Calculated results with some random noise added

According to approximate HSE06, Lu on Hf's site next to Nb on Hf's site in monoclinic HfO2 [P21/c] has a complex binding energy (positive means attraction) for E_F at midgap of 0.18 eV.
According to approximate HSE06, a pair made of a substitutional Hf impurity at the Al site and a substitutional N impurity at the O site in alpha-Al2O3 [R-3c] has a complex binding energy (positive means attraction) for neutral defects of 4.95 eV.
According to approximate HSE06, B on C's site next to P on Si's site in 4H-SiC [P63mc] has a complex binding energy (positive means attraction) for B(C)× + P(Si)• → (B(C)-P(Si))• of 0.63 eV.
According to approximate HSE06, Ca on Ga's site next to Ge on Ga's site in wurtzite GaN [P63mc] has a complex binding energy (positive means attraction) for neutral defects of 3.52 eV.